interface between CuPd(110) and PbF$_{2}$(110) (fluorite structure) by ML-r2SCAN+rVV10 with HSE06 band edges → electron barrier 2.7 eV
interface between Pt(001) and WO$_{3}$($\bar{1}$01) (monoclinic tungsten trioxide structure) by ML-r2SCAN+rVV10 with HSE06 band edges → electron barrier 0.1 eV
interface between Cu$_{3}$Au(111) and SrMoO$_{4}$(112) (scheelite structure) by ML-r2SCAN+rVV10 with HSE06 band edges → electron barrier 1.2 eV
Cd(0001) on HfSiO4(100) (zircon structure) by ML-r2SCAN+rVV10 with HSE06 band edges → electron barrier 2.0 eV